README: all listed values are machine-learned estimates of what the stated method would give and should not be cited as calculations or measurements. Some random noise has been added.

Based on surrogate r2SCAN, the segregation energy per atom (most stable interface position minus a position inside the semiconductor) for the Cu_i defect at the interface that Si(001) forms with PtGe (remark: an idealized interface) is estimated at -0.90 eV.
According to surrogate r2SCAN, the segregation energy (energy change on moving the dopant from inside the semiconductor to its most stable interface site) for the Y3Au2/SiGe(001) interface with interstitial Cr (remark: an idealized interface) equals about -1.0 eV.
In surrogate r2SCAN, the interfacial segregation energy (energy at the preferred interface site, taking the semiconductor interior as zero) associated with Bi occupying one Si site at the interface of LaCu2 on SiGe(001) (remark: an idealized interface) is -1.77 eV.
Modelling the N interstitial at the buried interface of IrO2 (rutile type)-covered SiGe(001) (remark: an idealized interface) with surrogate r2SCAN, one finds that the interfacial segregation energy is -1.6 eV.
The short answer is that the surrogate r2SCAN segregation energy (negative when the best interface site is more stable than a site inside the semiconductor) for the RhSn2 (relaxed from COD 1523795)/Si(111) interface with interstitial Co (remark: an idealized interface) is -1.4 eV.
At the surrogate r2SCAN level, the segregation energy (energy change on moving the dopant from inside the semiconductor to its most stable interface site) for the Mo interstitial sitting between the HfGe film and the Si(111) surface (remark: an idealized interface) is -3.3 eV.
Checked the surrogate r2SCAN dopant segregation energy (best interface site relative to the semiconductor interior, negative if the interface is preferred) for an interstitial O atom in the interfacial region of YSb/Ge(001) (remark: an idealized interface) and got about -2.05 eV.
We consider Pd at an interstitial site sitting between the NbRh3 film and the Si(001) surface (remark: an idealized interface), for which the surrogate r2SCAN segregation energy per atom (most stable interface position minus a position inside the semiconductor) is about -1.7 eV.
